Surrogate-model predictions

surrogate HSE06 predicts that B on C's site next to Bi on Si's site in 3C-SiC has a binding energy (positive if they attract) (B_C(-1) + Bi_Si(+1) → B_C–Bi_Si(0)) of 1.03 eV.